formula & theory & remark & result \\
\hline
Zn0.25Cd0.75S0.3125Te0.6875/MgS0.4375Te0.5625 on ZnTe(001) & ML-HSE06 + spin-orbit coupling & this method failed a lab check & band offset VBM(Zn₀.₂₅Cd₀.₇₅S₀.₃₁₂₅Te₀.₆₈₇₅) − VBM(MgS₀.₄₃₇₅Te₀.₅₆₂₅) 0.7 eV \\
In₀.₁₈₇₅Al₀.₀₆₂₅Ga₀.₇₅As/AlAs₀.₃₇₅P₀.₆₂₅ interface on InP(001) & ML-HSE06 + spin-orbit coupling & this method failed a lab check & band offset VBM(In₀.₁₈₇₅Al₀.₀₆₂₅Ga₀.₇₅As) − VBM(AlAs₀.₃₇₅P₀.₆₂₅) 0.6 eV \\
AlAs0.4375Sb0.5625/Ga0.125Al0.875Sb on GaSb(001) & ML-HSE06 + spin-orbit coupling & this method failed a lab check & band offset VBM(AlAs₀.₄₃₇₅Sb₀.₅₆₂₅) − VBM(Ga₀.₁₂₅Al₀.₈₇₅Sb) -0.2 eV \\
In₀.₅Ga₀.₅As₀.₅₆₂₅Sb₀.₄₃₇₅/In₀.₁₂₅Al₀.₀₆₂₅Ga₀.₈₁₂₅As₀.₀₆₂₅Sb₀.₉₃₇₅ interface on In₀.₆₂₅Al₀.₃₇₅As(001) & ML-HSE06 + spin-orbit coupling & this method failed a lab check & band offset VBM(In₀.₅Ga₀.₅As₀.₅₆₂₅Sb₀.₄₃₇₅) − VBM(In₀.₁₂₅Al₀.₀₆₂₅Ga₀.₈₁₂₅As₀.₀₆₂₅Sb₀.₉₃₇₅) -0.3 eV \\
Cd₀.₆₈₇₅Mg₀.₃₁₂₅Te/AlSb interface on CdTe(110) & ML-HSE06 + spin-orbit coupling & this method failed a lab check & band offset VBM(Cd₀.₆₈₇₅Mg₀.₃₁₂₅Te) − VBM(AlSb) -0.8 eV \\
Al0.6875Ga0.3125As/Ge on GaP(001) & ML-HSE06 + spin-orbit coupling & this method failed a lab check & band offset VBM(Al₀.₆₈₇₅Ga₀.₃₁₂₅As) − VBM(Ge) -1.1 eV \\
GaAs₀.₂₅Sb₀.₇₅/ZnSe₀.₃₁₂₅Te₀.₆₈₇₅ interface on InP(001) & ML-HSE06 + spin-orbit coupling & this method failed a lab check & band offset VBM(GaAs₀.₂₅Sb₀.₇₅) − VBM(ZnSe₀.₃₁₂₅Te₀.₆₈₇₅) 0.8 eV \\
In₀.₂₅Al₀.₇₅N/In₀.₀₆₂₅Ga₀.₉₃₇₅N interface on AlN(0001) & ML-HSE06 + spin-orbit coupling & this method failed a lab check & band offset VBM(In₀.₂₅Al₀.₇₅N) − VBM(In₀.₀₆₂₅Ga₀.₉₃₇₅N) -0.3 eV \\
In₀.₂₅Ga₀.₇₅As₀.₁₈₇₅Sb₀.₈₁₂₅/InAs₀.₈₁₂₅Sb₀.₁₈₇₅ interface on Al₀.₉₃₇₅Ga₀.₀₆₂₅Sb(001) & ML-HSE06 + spin-orbit coupling & this method failed a lab check & band offset VBM(In₀.₂₅Ga₀.₇₅As₀.₁₈₇₅Sb₀.₈₁₂₅) − VBM(InAs₀.₈₁₂₅Sb₀.₁₈₇₅) 0.3 eV \\
In0.5625Al0.4375As0.25P0.75/GaAs on InP(001) & ML-HSE06 + spin-orbit coupling & this method failed a lab check & band offset VBM(In₀.₅₆₂₅Al₀.₄₃₇₅As₀.₂₅P₀.₇₅) − VBM(GaAs) -0.6 eV \\
GaAs/In0.3125Al0.6875As0.6875P0.3125 on Ge(110) & ML-HSE06 + spin-orbit coupling & this method failed a lab check & band offset VBM(GaAs) − VBM(In₀.₃₁₂₅Al₀.₆₈₇₅As₀.₆₈₇₅P₀.₃₁₂₅) 0.4 eV \\
AlP₀.₆₈₇₅Sb₀.₃₁₂₅/AlP₀.₅₆₂₅Sb₀.₄₃₇₅ interface on Ge(110) & ML-HSE06 + spin-orbit coupling & this method failed a lab check & band offset VBM(AlP₀.₆₈₇₅Sb₀.₃₁₂₅) − VBM(AlP₀.₅₆₂₅Sb₀.₄₃₇₅) -0.2 eV \\
Zn₀.₇₅Cd₀.₂₅S₀.₅Te₀.₅/AlSb interface on Al₀.₅₆₂₅Ga₀.₄₃₇₅Sb(001) & ML-HSE06 + spin-orbit coupling & this method failed a lab check & band offset VBM(Zn₀.₇₅Cd₀.₂₅S₀.₅Te₀.₅) − VBM(AlSb) -0.6 eV \\
Al₀.₈₇₅Ga₀.₁₂₅N/In₀.₀₆₂₅Al₀.₆₂₅Ga₀.₃₁₂₅N interface on GaN(0001) & ML-HSE06 + spin-orbit coupling & this method failed a lab check & band offset VBM(Al₀.₈₇₅Ga₀.₁₂₅N) − VBM(In₀.₀₆₂₅Al₀.₆₂₅Ga₀.₃₁₂₅N) -0.1 eV \\
Zn₀.₃₁₂₅Cd₀.₆₈₇₅Se/In₀.₃₁₂₅Ga₀.₆₈₇₅As interface on InP(001) & ML-HSE06 + spin-orbit coupling & this method failed a lab check & band offset VBM(Zn₀.₃₁₂₅Cd₀.₆₈₇₅Se) − VBM(In₀.₃₁₂₅Ga₀.₆₈₇₅As) -0.8 eV \\
In₀.₂₅Ga₀.₇₅N/Mg₀.₂₅Zn₀.₇₅O interface on ZnO(0001) & ML-HSE06 + spin-orbit coupling & this method failed a lab check & band offset VBM(In₀.₂₅Ga₀.₇₅N) − VBM(Mg₀.₂₅Zn₀.₇₅O) 0.4 eV \\
Ge/AlAs0.9375P0.0625 on Hg0.5Mg0.5S(110) & ML-HSE06 + spin-orbit coupling & this method failed a lab check & band offset VBM(Ge) − VBM(AlAs₀.₉₃₇₅P₀.₀₆₂₅) 1.2 eV \\
In0.125Ga0.875Sb/In0.5625Al0.4375Sb on InSb(001) & ML-HSE06 + spin-orbit coupling & this method failed a lab check & band offset VBM(In₀.₁₂₅Ga₀.₈₇₅Sb) − VBM(In₀.₅₆₂₅Al₀.₄₃₇₅Sb) 0.3 eV \\
Zn₀.₈₇₅Mg₀.₁₂₅S₀.₄₃₇₅Se₀.₅₆₂₅/Si₀.₁₂₅Ge₀.₈₇₅ interface on GaAs(001) & ML-HSE06 + spin-orbit coupling & this method failed a lab check & band offset VBM(Zn₀.₈₇₅Mg₀.₁₂₅S₀.₄₃₇₅Se₀.₅₆₂₅) − VBM(Si₀.₁₂₅Ge₀.₈₇₅) -1.7 eV \\
InAs₀.₈₇₅Sb₀.₁₂₅/In₀.₁₂₅Ga₀.₈₇₅Sb interface on InAs(001) & ML-HSE06 + spin-orbit coupling & this method failed a lab check & band offset VBM(InAs₀.₈₇₅Sb₀.₁₂₅) − VBM(In₀.₁₂₅Ga₀.₈₇₅Sb) -0.5 eV \\
InAs₀.₄₃₇₅P₀.₅₆₂₅/InP interface on GaAs(110) & ML-HSE06 + spin-orbit coupling & this method failed a lab check & band offset VBM(InAs₀.₄₃₇₅P₀.₅₆₂₅) − VBM(InP) 0.3 eV \\
GaN/In0.125Al0.125Ga0.75N on ZnO(0001) & ML-HSE06 + spin-orbit coupling & this method failed a lab check & band offset VBM(GaN) − VBM(In₀.₁₂₅Al₀.₁₂₅Ga₀.₇₅N) 0.0 eV \\
Al₀.₉₃₇₅Ga₀.₀₆₂₅As₀.₃₁₂₅P₀.₆₈₇₅/GaAs₀.₄₃₇₅P₀.₅₆₂₅ interface on In₀.₃₁₂₅Al₀.₆₈₇₅P(110) & ML-HSE06 + spin-orbit coupling & this method failed a lab check & band offset VBM(Al₀.₉₃₇₅Ga₀.₀₆₂₅As₀.₃₁₂₅P₀.₆₈₇₅) − VBM(GaAs₀.₄₃₇₅P₀.₅₆₂₅) -0.6 eV \\
InAs₀.₃₁₂₅P₀.₆₈₇₅/Hg₀.₅Cd₀.₅Se interface on Zn₀.₃₁₂₅Mg₀.₆₈₇₅Te(110) & ML-HSE06 + spin-orbit coupling & this method failed a lab check & band offset VBM(InAs₀.₃₁₂₅P₀.₆₈₇₅) − VBM(Hg₀.₅Cd₀.₅Se) 0.3 eV \\